# Values estimated by a neural network for real and hypothetical materials (not simulated directly)

[ML-DFT-r2SCAN] Ca1 Cu1 O10 Sn4 (P4/ncc): largest gap in the phonon spectrum = 21 cm^-1
[ML-r2SCAN+U] Cd1 Cr2 O6 Te1 (Pnma): largest gap in the phonon spectrum = 30 cm^-1
[ML-r2SCAN+rVV10] Al1 Sb2 Te5 (P-31m): largest gap in the phonon spectrum = 44 cm^-1
[ML-r2SCAN+U] Mn1 Ni1 O8 P2 (P21/m): largest gap in the phonon spectrum = 186 cm^-1
[ML-r2SCAN+rVV10] WC3N2H6S (P-1): largest gap in the phonon spectrum = 1345 cm^-1
[ML-r2SCAN+rVV10] Ca4 Cd1 Sb4 Zn1 (Pnma): largest gap in the phonon spectrum = 0 cm^-1
[ML-r2SCAN+rVV10] Ga2Te3 (P21/c): largest gap in the phonon spectrum = 24 cm^-1
[ML-DFT-r2SCAN] Mn1 P1 Rb1 (P4/nmm): largest gap in the phonon spectrum = 34 cm^-1
[ML-DFT-r2SCAN] gallium arsenate (GaAsO4) (P2/c): largest gap in the phonon spectrum = 5 cm^-1
[ML-DFT-r2SCAN] Y31In5Pd7 (P3m1): largest gap in the phonon spectrum = 3 cm^-1
[ML-DFT-r2SCAN] B1 Ga4 In1 O13 Si2 (P1): largest gap in the phonon spectrum = 123 cm^-1
[ML-DFT-r2SCAN] Cu3 Li1 Se4 Zr1 (P-43m): largest gap in the phonon spectrum = 114 cm^-1
[ML-r2SCAN+U] O9 Sn1 Ti5 (Imm2): largest gap in the phonon spectrum = 6 cm^-1
[ML-DFT-r2SCAN] C3 K1 N1 O5 Rb1 (P-1): largest gap in the phonon spectrum = 366 cm^-1
[ML-r2SCAN+rVV10] As1 Ba2 Bi1 Ca2 O1 (I4mm): largest gap in the phonon spectrum = 5 cm^-1
[ML-DFT-r2SCAN] Ag2 In2 S3 Te1 (C2): largest gap in the phonon spectrum = 48 cm^-1
[ML-r2SCAN+rVV10] F1 K1 S2 Zr1 (Pnma): largest gap in the phonon spectrum = 39 cm^-1
[ML-DFT-r2SCAN] Ba2 Cd1 O11 Pt1 Sr6 (P1): largest gap in the phonon spectrum = 16 cm^-1
[ML-r2SCAN+rVV10] tin sesquisulfide (Sn2S3) (P21/m): largest gap in the phonon spectrum = 6 cm^-1
[ML-DFT-r2SCAN] Ba2 Cu1 F6 (Cmce): largest gap in the phonon spectrum = 24 cm^-1
[ML-r2SCAN+rVV10] C3H6NaO7Mo (P-1): largest gap in the phonon spectrum = 1381 cm^-1
[ML-r2SCAN+U] La1 O3 Ta1 (P21/c): largest gap in the phonon spectrum = 40 cm^-1
[ML-DFT-r2SCAN] Ca1 Ge2 Li4 O8 Sr1 (Pbcm): largest gap in the phonon spectrum = 103 cm^-1
[ML-DFT-r2SCAN] Ag2 Hg1 Si1 Te4 (I-42m): largest gap in the phonon spectrum = 158 cm^-1